ML-r2SCAN gives LiCu2VS4 in P-42m a clamped-ion polarisability of 24 Å³ per formula unit. ML-r2SCAN gives Hf5Mg2Fe5Ni5Pd3 in I4/mmm a degree of transport spin polarisation of 34 %. ML-r2SCAN gives La3Ti3ClO10 in P4/nmm (at 300 K) a lattice thermal conductivity along the c axis of 1.3 W/(m K). ML-r2SCAN gives Nb2FePtSn2 in I-42d a Debye temperature (Θ_D) of 341 K. ML-r2SCAN+rVV10 with HSE06 band edges predicts that ZnSe (111)A/Se (10-10) has a conduction-band offset (ZnSe minus Se) of 1.0 eV. ML-r2SCAN+rVV10 predicts that Sn2PS6N in R-3c (at 300 K) has a phononic part of the thermal conductivity of 1.3 W/(m K). ML-r2SCAN+rVV10 and r2SCAN gives Ca2MgSbAs in Cmc2_1 an elastic tensor component C66 of 38 GPa. ML-r2SCAN+U shifted to the HSE06 gap gives KNiO3 in P2_1/c an energy at which direct absorption first reaches 10 per micrometre of 2.9 eV. ML-r2SCAN + SOC gives KCaAlF6 in Imma a coefficient α of the SOC-induced valence-band spin splitting of 0.000 eV Å. ML-r2SCAN+rVV10, against HSE06's band edges predicts that Li_{Be} in CdBeS2 in I-42d has an ionisation energy of the defect's deepest level with respect to the closer band edge of 0.5 eV. ML-r2SCAN+rVV10 gives Sn9Pd3S10O5 in Pcca a calculated density of 5.4 g/cm3. ML-r2SCAN+rVV10 predicts that Nd2Lu2As2Pd in P4mm has an elastic tensor component C66 of 59 GPa. ML-r2SCAN gives Ag4CuGa3 in Pmmm a reflectivity at 450 nm of 73 %. ML-r2SCAN + SOC predicts that CdZn3P8 in C2 has a spin splitting Δ_CB of 0 meV. ML-r2SCAN+rVV10 predicts that HgSn2As2 in C2/m has an elastic tensor component C44 of 19 GPa. ML-r2SCAN gives HfZrGe2O8 in I-4m2 an in-plane (ab) electron effective mass of 0.5 m_0.